Estimated by a model fitted to DFT

Pnma Nb2C(100) on P-62m TaN(11-20) by ML-predicted r2SCAN+rVV10 => separation work 3.3 J/m²
ScB₂(101̄1) [P6/mmm] on top of GaF₃(101̄4) [R3̄c] by ML-predicted r2SCAN+rVV10 (remark: this method failed a lab check: work of separation) => separation work 2.3 J/m²